Rough figures, taken from calculations and perturbed at random

monoclinic HfO2 (P21/c), Si on Hf's site next to a vacancy of O; approximate HSE06 (remark: some electrons of Si_Hf–v_O(-4) may be the host's own; some electrons of Si_Hf(-2) may be the host's own); complex binding energy with E_F at the conduction band's bottom: 0.91 eV
theta-Al2O3 (C2/m), Ga substituting for Al; approximate HSE06 (remark: at or just beyond a band edge in HSE06); E(0/-1) − E_VBM: 6.47 eV
β-Ga2O3, In in place of one Ga atom next to an O interstitial; approximate HSE06; ε(+1/0) − E_V: 0.96 eV
4H-SiC, single As atom replacing Si adjacent to an extra C atom between lattice sites; approximate HSE06; transition level above valence band (0/-1): 1.79 eV
wurtzite AlN (P63mc), Zn atom occupying an Al site beside Si replacing an Al atom; approximate HSE06; complex binding energy with E_F at mid-gap: 0.66 eV
Hf0.5Zr0.5O2 in hafnia's polar orthorhombic form, with Hf and Zr in alternate (001) planes, W replacing a Hf atom paired with the Zr vacancy; approximate HSE06 (remark: a level of W_Hf–v_Zr may be missing); transition level for -2/-3 relative to the VBM: 3.68 eV
wurtzite GaN, nearest-neighbour configuration of a single Fe atom replacing Ga and substitutional In on the Ga site; approximate HSE06; neutral-state association energy: 0.44 eV